{"compound": "Pd8Zn2Pt", "space_group": "C2/m, #12", "method": "ML-DFT-r2SCAN", "intensity reflection coefficient at 550 nm [%]": 65.9}
{"compound": "YSc2Ga3", "space_group": "P-3m1", "method": "ML-DFT-r2SCAN", "intensity reflection coefficient at 550 nm [%]": 58.4}
{"compound": "Zr2MoCo", "space_group": "P4/mmm, #123", "method": "ML-DFT-r2SCAN", "intensity reflection coefficient at 550 nm [%]": 54.7}
{"compound": "LaY2Sn3Ru", "space_group": "Cmce, #64", "method": "ML-DFT-r2SCAN", "intensity reflection coefficient at 550 nm [%]": 46.0}